crystal; symmetry; method; static dielectric constant κ
Mn2CO3; C2/m, #12; ML-r2SCAN and r2SCAN+rVV10; 11
TlCaPO4; P21, #4; ML-r2SCAN meta-GGA; 14
ZnI2; P42/nmc, #137; ML-r2SCAN and r2SCAN+rVV10; 7
Tl3CrW2O2F10; I4mm; ML-r2SCAN meta-GGA; 16